A fitted model's guesses for possibly hypothetical materials (not first-principles results)

We ran ML-r2SCAN meta-GGA on Ga and Rh on each other's sites in intermetallic Sc4Rh3Ga in No. 166 (charge: 0) and found that its defect formation energy E_form of a closely spaced antisite pair is 0.14 eV.
We ran ML-r2SCAN meta-GGA on La2Rh3As (lanthanum rhodium arsenide) in No. 69 and found that its predicted band gap is 0.00 eV.
When the (100) surface of TeO2 in No. 135 is calculated with ML-r2SCAN meta-GGA, the VBM depth below vacuum is 6.84 eV.
When the V (110)/ML h-BN junction is calculated with ML-r2SCAN+rVV10, the unrelaxed separation energy per unit area is 1.57 J/m².
When a-La0.78Mg0.22O1.39 is calculated with ML-r2SCAN+rVV10 (remark: a learned potential made the glass), the Young's modulus (Y) is 81 GPa.
When the (01-18) surface of LaY2Co8Si6Ni4 in No. 166 is calculated with ML-r2SCAN meta-GGA, the surface formation energy is 1.87 J/m².
When VPtGe (vanadium platinum germanide) in No. 11 is calculated with ML-r2SCAN meta-GGA, the electron-phonon resistivity at 300 K is 63 μΩ·cm.
We ran ML-r2SCAN meta-GGA on Ag6Cl5Br in No. 12 and found that its hole effective mass is 1.02 mₑ.
We ran ML-r2SCAN meta-GGA on a stack with a mixed oxide of barium (50%) and phosphorus (50%) between amorphous SiO2 and amorphous HfO2 (remark: a learned potential made the glass; this method failed a lab check; the HfO2 is largely crystalline) and found that its ΔVt is -0.846 V.
We ran ML-r2SCAN meta-GGA on intermetallic Au3Tl4 in No. 166 and found that its predicted band gap is 0.00 eV.
We ran ML-r2SCAN meta-GGA on RhPt6PdIr6Mn4 in No. 12 and found that its plasma energy is 3.13 eV.
When the (01-12) surface of S4Ni in No. 166 is calculated with ML-r2SCAN meta-GGA, the work function is 5.28 eV.
We ran ML-r2SCAN meta-GGA on LiGa5S8 in P-42m and found that its modulus of elasticity in shear is 25.3 GPa.
We ran ML-r2SCAN meta-GGA on the (201) surface of intermetallic V2Ir2Pd in No. 127 and found that its work function is 4.76 eV.
We ran ML-r2SCAN meta-GGA on the (211) surface of Lu3Ge2S8Br in No. 58 and found that its surface formation energy is 0.51 J/m².
When Sn2Ca4Sr2BaS9 in No. 43 is calculated with ML-r2SCAN meta-GGA, the electron effective mass m* is 0.50 mₑ.
When a-La0.45Hf0.21Ta0.21Bi0.13O1.815 is calculated with ML-r2SCAN+rVV10 (remark: a learned potential made the glass), the Young's modulus (Y) is 87 GPa.
We ran ML-r2SCAN meta-GGA on ThV53 in Pm-3m and found that its modulus of elasticity in shear is 38.5 GPa.
We ran ML-r2SCAN+rVV10 with HSE06 band edges on Sr-terminated SrHfO3 (101) (orthorhombic perovskite type) covered by Mo (110) and found that its Schottky barrier to the conduction band is 1.79 eV.
When O2Ni2Zn in No. 127 is calculated with ML-r2SCAN meta-GGA, the compression modulus is 165 GPa.
When the (201) surface of NbPd6Te (niobium palladium telluride) in No. 123 is calculated with ML-r2SCAN meta-GGA, the surface formation energy is 1.18 J/m².
We ran ML-r2SCAN+rVV10 with HSE06 band edges on LiYF4 (112) (scheelite type) covered by Ce (111) and found that its Schottky barrier to the conduction band is 2.75 eV.
When KCl (110) (rock salt type) covered by Mg (0001) is calculated with ML-r2SCAN+rVV10 with HSE06 band edges, the Schottky barrier to the conduction band is 2.11 eV.
When Pt2Ir2Ga3Zn6Ca4 in No. 123 is calculated with ML-r2SCAN meta-GGA, the formation energy is -0.57 eV/atom.
We ran ML-r2SCAN+rVV10 on Sn3W4S11 in P3 and found that its predicted band gap is 1.00 eV.
When the (101) surface of Pd3PtS4 in P42/m is calculated with ML-r2SCAN meta-GGA, the VBM depth below vacuum is 5.62 eV.
We ran ML-r2SCAN meta-GGA on amorphous Ta59Mg24Si17 oxide (remark: a learned potential made the glass) and found that its predicted E_g including tail states is 3.77 eV.
We ran ML-r2SCAN with HSE06 band edges on ErSi on diamond(001) (remark: this method failed a lab check; 4f levels left out) and found that its Schottky barrier to the conduction band is 4.31 eV.
We ran ML-r2SCAN meta-GGA on SnK2P4O12 in No. 82 (remark: without LO-TO splitting) and found that its highest optical phonon frequency at Γ is 1247 cm⁻¹.
We ran ML-r2SCAN meta-GGA on ordered Sr0.5Ca0.5O in No. 141 (300 K) and found that its isotopically pure lattice thermal conductivity is 7.1 W/m·K.
We ran ML-r2SCAN meta-GGA on NaMg4P3 in R-3m and found that its predicted band gap is 1.79 eV.
We ran ML-r2SCAN+rVV10 on a-Ag0.22In0.13Ge0.25Te0.4 (remark: a learned potential made the glass) and found that its density is 6.47 g/cm³.